Neural-network predictions for materials that may not exist (not simulated directly):

crystal; functional; remark; electron barrier height [eV]
AlN (10-10)/NbPt2 interface; ML-r2SCAN with HSE06 band edges; this method failed a lab check; 3.0
InAlAs2 (001)/Hf2Si interface; ML-r2SCAN with HSE06 band edges; this method failed a lab check; 0.5
Re on Si(110), with segregated Te; ML-r2SCAN with HSE06 band edges; this method failed a lab check; 0.3
AlGaN2 (0001)/Ca5Sb3 interface; ML-r2SCAN with HSE06 band edges; this method failed a lab check; 0.9
InAlP2 (001)/ScGa2 interface; ML-r2SCAN with HSE06 band edges; this method failed a lab check; 0.9
Ge (111)/PtTe interface; ML-r2SCAN with HSE06 band edges; this method failed a lab check; 0.7
CdZnTe2 (001)/MgCu2 interface; ML-r2SCAN with HSE06 band edges; this method failed a lab check; 0.4
CuSe2 on 4H-SiC(000-1); ML-r2SCAN with HSE06 band edges; this method failed a lab check; 1.9